Estimated by a model fitted to DFT

the Pnma Ni2Si (001)/Im-3m Li (100) interface was studied in estimated r2SCAN+rVV10, where its work per unit area to separate the interface into two free surfaces equals 2.61 J/m^2.
Within estimated r2SCAN+rVV10, the P6_3/mmc Ru (10-11)/P6/mmm YGa2 (0001) interface is found to have a work per unit area to separate the interface into two free surfaces of 3.66 J/m^2.
P21/c Co2Al9(101) on P-3m1 Hf2N2S(0001) was studied in estimated r2SCAN+rVV10 (remark: this method failed a lab check: work of separation), where its work per unit area to separate the interface into two free surfaces equals 2.03 J/m^2.
C2/m Nb6C5(11-1) on Fd-3m YPt2(111) was studied in estimated r2SCAN+rVV10, where its work per unit area to separate the interface into two free surfaces equals 3.44 J/m^2.